Surrogate-model predictions

When K(110) on N-ended Ti3AlN(111) (antiperovskite structure) is calculated with surrogate r2SCAN+rVV10 (remark: this method has passed no lab check, and failed one on pairs that react), the work of separation is 1.1 J/m^2.
When the HfIr3(111) [Pm-3m]/Al2O3(0001) [R-3c] interface is calculated with surrogate r2SCAN+rVV10 (remark: this method failed a lab check: work of separation), the work of separation is 2.2 J/m^2.
When P63cm GdInO3(10-10) on Fm-3m PbS(100) is calculated with surrogate r2SCAN+rVV10, the work of separation is 0.7 J/m^2.
When the Pt(110) [Fm-3m]/WC(10-10) [P-6m2] interface is calculated with surrogate r2SCAN+rVV10, the work of separation is 4.8 J/m^2.